Estimates, from a fitted model

# ML-estimated bulk modulus [GPa]; ML-estimated coefficient of thermal conductivity [W/(m K)]; ML-estimated formation energy [eV/atom]; ML-estimated fusion temperature [K]
Si0.05Ge4.95Ti5O17.05 = 79 3.72 -2.6 1300
NaEu(MgN)4 (#123) = 98 6.8 -0.9 1600
CoZr2O5 = 162 3.54 -3.1 2200
K4Bi2S3O14 = 39.5 1.12 -1.8 1100
Pt0.93Rh0.07 = 280 50 0.04 1900
Ni3Fe2Ti3O12 = 180 4.61 -2.3 1800
GaOF = 128 12.8 -2.6 1700
KFeC2O6 = 53 4.09 -1.7 1000
CrGa2 = 90 12.1 -0.12 1000
AgH = 55 3.47 0.19 700
Ti3CuCO9 = 113 2.46 -2.6 1500
SiHg2O4 = 87 2.37 -1.6 1000
LiHoCr4O8 = 184 3.70 -2.7 2300
SO = 9.1 4.33 -0.9 290
LiIr2O6 = 171 13.7 -1.0 1300
Mn0.44Zn0.56Se = 55 3.23 -0.8 1500
Tm2Pb2O7 = 166 1.51 -2.4 1800
LiFeTa4O12 = 175 2.95 -2.8 1700
Cr2GeO4 = 133 3.61 -2.1 1700
Hf2S3 = 94 15.6 -1.8 2000
Pr3Sn13N4 = 60 9.4 -0.44 940
ErTaSe4 = 46.2 1.47 -1.3 1600
Hg0.1035Mn1.9665Rb0.92S4 = 32.2 1.44 -0.9 1100
HfScTiC = 114 21.0 -0.59 2000
SrMg7Ge4 = 52 3.14 -0.43 1300
PdCdO2 = 138 8.1 -1.0 1500
Pnna K6SrO4 = 36.8 1.66 -1.6 1100
B0.67C0.2N0.8 = 145 77 -0.9 1400
As3CuGe2 = 74 6.0 -0.06 910
Zn0.9Cr0.1S = 74 4.83 -1.0 1700
Al3InN = 88 21.9 -0.34 1000
Ta3Ni5 = 207 27.4 -0.27 1900